Task: estimate the ML-r2SCAN+rVV10 result for the CoAl (110)–orthorhombic perovskite-type LaInO3 (010) interface (remark: this method failed a lab check).
Answer: W_sep 2.5 J/m^2

Q: What does ML-r2SCAN+rVV10 give for the Pt (111)–rutile-type IrO2 (101) interface (remark: this method failed a lab check)?
A: The W_sep is 2.4 J/m^2.

Q: What does ML-r2SCAN+rVV10 give for the Re (0001)–molybdenum disilicide-type MoSi2 (101) interface (remark: this method failed a lab check)?
A: The W_sep is 4.5 J/m^2.

Q: What does ML-r2SCAN+rVV10 give for the Ce (001)–CuAl2-type Ta2Si (112) interface (remark: this method failed a lab check)?
A: The W_sep is 3.2 J/m^2.

Task: estimate the ML-r2SCAN+rVV10 result for the Ca (001)–FeB-type TiB (101) interface (remark: this method failed a lab check).
Answer: W_sep 2.0 J/m^2

Task: estimate the ML-r2SCAN+rVV10 result for the Rh (111)–Ti-terminated Mn5Si3-type Ti5Si3 (0001) interface (remark: this method failed a lab check).
Answer: W_sep 5.1 J/m^2

Q: What does ML-r2SCAN+rVV10 give for the Pt (111)–B-terminated aluminium diboride-type VB2 (0001) interface (remark: this method failed a lab check)?
A: The W_sep is 3.8 J/m^2.

Q: What does ML-r2SCAN+rVV10 give for the W (110)–Si-terminated A15-type V3Si (111) interface (remark: this method failed a lab check)?
A: The W_sep is 4.8 J/m^2.

Task: estimate the ML-r2SCAN+rVV10 result for the RuAl (110)–Si-terminated W5Si3-type W5Si3 (110) interface (remark: this method failed a lab check).
Answer: W_sep 3.9 J/m^2

Task: estimate the ML-r2SCAN+rVV10 result for the Ir (001)–MnP-type NiSi (111) interface (remark: this method failed a lab check).
Answer: W_sep 4.9 J/m^2

Q: What does ML-r2SCAN+rVV10 give for the Pd (111)–BaO-terminated cubic perovskite-type BaTiO3 (001) interface (remark: this method failed a lab check)?
A: The W_sep is 0.9 J/m^2.

Task: estimate the ML-r2SCAN+rVV10 result for the Pt (001)–rock salt-type VN (110) interface (remark: this method failed a lab check).
Answer: W_sep 3.7 J/m^2